At the ML-HSE06 level, PtBaO3 (#61) shows a predicted electronic band gap of 3.60 eV. At the ML-HSE06 level, C15H8F2OS (#4) shows a predicted electronic band gap of 3.25 eV. According to ML-HSE06, CdSO3 (Pnma) has a predicted electronic band gap of 4.94 eV. According to ML-HSE06, Sn2GeI6 (#148) has a predicted electronic band gap of 2.48 eV. At the ML-HSE06 level, LiSr2ZrP3S12 (#173) shows a predicted electronic band gap of 2.90 eV. According to ML-HSEsol, BeMg3Rb24Cl32 (#221) has a predicted electronic band gap of 5.70 eV. At the ML-HSE06 level, Sc4N3F3 (#199) shows a predicted electronic band gap of 3.16 eV. At the ML-HSE06 level, MnRh2Se4 (C2/m) shows a predicted electronic band gap of 0.73 eV. At the ML-HSE06 level, DySb3Se4S2 (#11) (remark: 4f levels left out) shows a predicted electronic band gap of 1.22 eV. At the ML-HSE06 level, BaC2 (#136) shows a predicted electronic band gap of 3.19 eV. At the ML-HSE06 level, Y6BO6N3 (#36) shows a predicted electronic band gap of 3.18 eV. At the ML-HSE06 level, ErGe3Ru3O15 (#160) (remark: 4f levels left out) shows a predicted electronic band gap of 1.81 eV.